# Properties predicted by machine learning for materials that may not exist

Ca3CdBr8 [P-1]
functional: ML-r2SCAN+rVV10 shifted to the HSE06 gap
real refractive index (589 nm): 1.9

PbW2TeO9 [P21], W on Te's site, in the growth that favours it most
functional: ML-r2SCAN with HSE06 band edges
remark: further charges may be stable
defect formation energy at the valence band maximum (q = +2): -1.9 eV

HfNiAs [P4/nmm]
functional: ML-DFT-r2SCAN
hyperbolic bandwidth: 0.00 eV

AgScAs2Se6 [P-31c]
functional: ML-r2SCAN+rVV10
highest phonon frequency ω_max: 306 cm^-1